Surrogate-model predictions

## P-3m1 PtSe2(0001) on P4mm PbTiO3(100)
ML-predicted r²SCAN+rVV10 results
remark: this method failed a lab check: work of separation
work of separation: 0.41 J/m²

## film of YRh2(111) [Fd-3m] on Sc3InN(110) [Pm-3m]
ML-predicted r²SCAN+rVV10 results
work of separation: 3.36 J/m²

## film of osmium(10-11) [P6_3/mmc] on lead(II) oxide (100) [Pbcm]
ML-predicted r²SCAN+rVV10 results
remark: this method failed a lab check: work of separation
work of separation: 1.06 J/m²

## P63/mmc ZrNi3(0001) on P63/mmc Ta4AlC3(0001)
ML-predicted r²SCAN+rVV10 results
work of separation: 4.68 J/m²

## film of ZrIr3(110) [Pm-3m] on titanium disilicide (001) [Fddd]
ML-predicted r²SCAN+rVV10 results
work of separation: 5.39 J/m²

## nickel monoaluminide (110) on top of YB-terminated yttrium diboride (11−21)
ML-predicted r²SCAN+rVV10 results
remark: this method has passed no lab check, and failed one on pairs that react
work of separation: 2.84 J/m²

## I4/mmm TiGa3(101) on Fm-3m Al(110)
ML-predicted r²SCAN+rVV10 results
work of separation: 2.2 J/m²

## P-62m Pt2Ge(10-10) on P63/mmc Ti3Al(0001)
ML-predicted r²SCAN+rVV10 results
work of separation: 4.59 J/m²

## film of indium monotelluride (100) [Fm-3m] on magnesium telluride (10-10) [P6_3mc]
ML-predicted r²SCAN+rVV10 results
remark: this method failed a lab check: work of separation
work of separation: 0.44 J/m²

## aluminum(001) on top of calcium oxide (110)
ML-predicted r²SCAN+rVV10 results
remark: this method failed a lab check: a work of adhesion's change between two substrates
work of separation: 1.82 J/m²

## Fm-3m TaN(100) on Cmc21 MoP2(010)
ML-predicted r²SCAN+rVV10 results
work of separation: 1.87 J/m²

## film of K2PtS2(011) [Immm] on AlInN2(010) [Pmc2_1] [wurtzite (10-10)]
ML-predicted r²SCAN+rVV10 results
work of separation: 0.73 J/m²